Sr₂PtP (P2₁/m)
functional: ML-r²SCAN+rVV10
plasma energy ħω_p: 2.37 eV

C₁₂H₂₀N₆O₈S₂Zn (C2/m)
functional: ML-r²SCAN+rVV10
K0: 21.5 GPa

Ca₂Pr₃NdCu₂O₁₀ (P2)
functional: ML-r2SCAN meta-GGA
hole mass: 1.68 mₑ

ScCuCd2 (I4/mmm)
functional: ML-r2SCAN meta-GGA
plasma energy ħω_p: 4.71 eV

InGaSb₂(112) [zincblende (110)] with a LaCuO₂(011̄2) overlayer
functional: ML-r²SCAN+rVV10
remark: this method failed a lab check
work of separation W_sep: 0.58 J m⁻²

Ba₂CaWO₆ (I4/m), Sr substitutional on Ba (SrBa)
functional: ML-HSE06 hybrid DFT
remark: further charges may be stable
(0/+) level relative to the valence band maximum: 0.85 eV

melt-quenched amorphous tungsten yttrium boron oxide (Y/(W+Y+B) = 0.19, B/(W+Y+B) = 0.14)
functional: ML-r²SCAN+rVV10
remark: a learned potential made the glass
density: 5.24 g/cc

BaInSnZn (R3m)
functional: ML-r²SCAN+rVV10
K0: 40.5 GPa

Pm-3m NbRh3(111) on Fm-3m ScSe(100)
functional: ML-r²SCAN+rVV10
remark: this method failed a lab check
work of separation W_sep: 2.65 J m⁻²

CsLa₂CuTeS₃ (Cmcm)
functional: ML-r²SCAN and r²SCAN+rVV10
static k value: 12.6

ErTlIrO₆ (P3̄1c), at a temperature of 300 K
functional: ML-r2SCAN meta-GGA
κ_lat without phonon-isotope scattering: 4.3 W/mK

LaCr₂Al₂C (P4/mmm)
functional: ML-r2SCAN meta-GGA
shear modulus of elasticity: 89 GPa

CrNi₈Si₂ (Immm)
functional: ML-r2SCAN meta-GGA
shear modulus of elasticity: 87 GPa

AlSb(110) with a LaPt₂(111) overlayer
functional: ML-r²SCAN+rVV10
remark: this method failed a lab check
work of separation W_sep: 2.02 J m⁻²

Rb₂CdSnI₆ (R3̄)
functional: ML-HSE06 hybrid DFT
estimated band gap Eg: 1.93 eV

CdS0.625Se0.375/Zn0.8125Cd0.1875Te on In0.75Al0.25As(001)
functional: ML-HSE06+SOC
remark: this method failed a lab check
valence band step from Zn₀.₈₁₂₅Cd₀.₁₈₇₅Te to CdS₀.₆₂₅Se₀.₃₇₅: -1.20 eV